Predictions of a model fitted to DFT.

Calculations on Na migration by the vacancy mechanism in NaAlO2 [R-3m] (charge: 1, path: the easiest) with ML-HSE06 on a learned potential's paths yield a migration barrier E_m of 0.6 eV.

With ML-r2SCAN, we obtain for La5O4(TeO3)2I3 [C2/m] an enthalpy of formation of -2.7 eV per atom.

Calculations on the (01-12) Mo3N2 surface [R-3c, No. 167] with an ML model of the study of adsorption in HSE06 (starting from r²SCAN's structures) yield a CO adsorption energy (HSE06) of -2.0 eV.

With ML-r²SCAN+rVV10, we obtain for a-(La2O3)0.307(ZrO2)0.392(TiO2)0.301 (remark: a learned potential made the glass) a Young's modulus (Y) of 100 GPa.